Predictions of a model fitted to DFT for known or invented materials (not first-principles results).

Within ML-r2SCAN+rVV10 with HSE06 band edges, α-In₂Se₃ monolayer (tetrahedral In down) in contact with ZrSiS (remark: this method failed a lab check) is found to have an n-type Schottky barrier of 0.77 eV. Within ML-r2SCAN+rVV10 with HSE06 band edges, HfSe₂ monolayer in contact with TaS₂ (remark: this method failed a lab check) is found to have an n-type Schottky barrier of 1.14 eV. Within ML-r2SCAN+rVV10 with HSE06 band edges, BiOBr monolayer in contact with NiTe₂ (remark: this method failed a lab check) is found to have an n-type Schottky barrier of -0.15 eV. Within ML-r2SCAN+rVV10 with HSE06 band edges, GaSe monolayer in contact with Bi(0001) (remark: this method failed a lab check) is found to have an n-type Schottky barrier of 0.64 eV. Within ML-r2SCAN+rVV10 with HSE06 band edges, monolayer SnSe2 on Pd(100) (remark: this method failed a lab check) is found to have an n-type Schottky barrier of 0.15 eV. Within ML-r2SCAN+rVV10 with HSE06 band edges, PbI₂ monolayer in contact with Nb(110) (remark: this method failed a lab check) is found to have an n-type Schottky barrier of 1.08 eV. Within ML-r2SCAN+rVV10 with HSE06 band edges, WSi₂N₄ monolayer in contact with Pt₃Sn(111) (remark: this method failed a lab check) is found to have an n-type Schottky barrier of 1.56 eV. GaTe monolayer in contact with ZrSiSe was studied in ML-r2SCAN+rVV10 with HSE06 band edges (remark: this method failed a lab check), where its n-type Schottky barrier equals 1.33 eV. monolayer SnO on NiSi2(110) was studied in ML-r2SCAN+rVV10 with HSE06 band edges (remark: this method failed a lab check), where its n-type Schottky barrier equals 1.51 eV. SnSe₂ monolayer in contact with Ir(110) was studied in ML-r2SCAN+rVV10 with HSE06 band edges (remark: this method failed a lab check), where its n-type Schottky barrier equals 0.27 eV. Within ML-r2SCAN+rVV10 with HSE06 band edges, monolayer WSSe (S side down) on Ru(10-10) (remark: this method failed a lab check) is found to have an n-type Schottky barrier of 0.71 eV. monolayer BiOCl on TiTe2 was studied in ML-r2SCAN+rVV10 with HSE06 band edges (remark: this method failed a lab check), where its n-type Schottky barrier equals 0.31 eV. ZrS₃ monolayer in contact with Nb(110) was studied in ML-r2SCAN+rVV10 with HSE06 band edges (remark: this method failed a lab check), where its n-type Schottky barrier equals -0.04 eV. antimonene monolayer in contact with Ti(0001) was studied in ML-r2SCAN+rVV10 with HSE06 band edges (remark: this method failed a lab check), where its n-type Schottky barrier equals 0.84 eV. SnSe₂ monolayer in contact with Ag(110) was studied in ML-r2SCAN+rVV10 with HSE06 band edges (remark: this method failed a lab check), where its n-type Schottky barrier equals 0.02 eV. Within ML-r2SCAN+rVV10 with HSE06 band edges, HfSe₂ monolayer in contact with Cu(111) (remark: this method failed a lab check) is found to have an n-type Schottky barrier of 0.17 eV. monolayer SnSe2 on Ta(110) was studied in ML-r2SCAN+rVV10 with HSE06 band edges (remark: this method failed a lab check), where its n-type Schottky barrier equals 0.61 eV. Within ML-r2SCAN+rVV10 with HSE06 band edges, monolayer SnS on CoSi2(111) (remark: this method failed a lab check) is found to have an n-type Schottky barrier of 1.32 eV. HfSe₂ monolayer in contact with Cu(110) was studied in ML-r2SCAN+rVV10 with HSE06 band edges (remark: this method failed a lab check), where its n-type Schottky barrier equals 0.18 eV. Within ML-r2SCAN+rVV10 with HSE06 band edges, WSSe monolayer (S side down) in contact with Al(110) (remark: this method failed a lab check) is found to have an n-type Schottky barrier of 0.31 eV. ZrSe₂ monolayer in contact with CuZn(110) was studied in ML-r2SCAN+rVV10 with HSE06 band edges (remark: this method failed a lab check), where its n-type Schottky barrier equals 0.24 eV. Within ML-r2SCAN+rVV10 with HSE06 band edges, GaTe monolayer in contact with VN(100) (remark: this method failed a lab check) is found to have an n-type Schottky barrier of 0.41 eV. PdSe₂ monolayer in contact with Ir(110) was studied in ML-r2SCAN+rVV10 with HSE06 band edges (remark: this method failed a lab check), where its n-type Schottky barrier equals 1.04 eV. Within ML-r2SCAN+rVV10 with HSE06 band edges, monolayer Sb2Te3 on Co(10-10) (remark: this method failed a lab check) is found to have an n-type Schottky barrier of -0.26 eV. ZrSe₂ monolayer in contact with Td-MoTe₂ was studied in ML-r2SCAN+rVV10 with HSE06 band edges (remark: this method failed a lab check), where its n-type Schottky barrier equals 0.24 eV. MoTe₂ monolayer in contact with Nb(100) was studied in ML-r2SCAN+rVV10 with HSE06 band edges (remark: this method failed a lab check), where its n-type Schottky barrier equals 0.66 eV. Within ML-r2SCAN+rVV10 with HSE06 band edges, Sb₂Te₃ monolayer in contact with Ag(100) (remark: this method failed a lab check) is found to have an n-type Schottky barrier of -0.30 eV. Within ML-r2SCAN+rVV10 with HSE06 band edges, antimonene monolayer in contact with Ir(110) (remark: this method failed a lab check) is found to have an n-type Schottky barrier of 0.96 eV. BiOCl monolayer in contact with Pd(110) was studied in ML-r2SCAN+rVV10 with HSE06 band edges (remark: this method failed a lab check), where its n-type Schottky barrier equals 0.01 eV. Within ML-r2SCAN+rVV10 with HSE06 band edges, BiOI monolayer in contact with RuAl(110) (remark: this method failed a lab check) is found to have an n-type Schottky barrier of -0.47 eV. Within ML-r2SCAN+rVV10 with HSE06 band edges, SnS₂ monolayer in contact with TaN(100) (remark: this method failed a lab check) is found to have an n-type Schottky barrier of 0.34 eV. Within ML-r2SCAN+rVV10 with HSE06 band edges, BiOCl monolayer in contact with Pt(110) (remark: this method failed a lab check) is found to have an n-type Schottky barrier of 0.00 eV.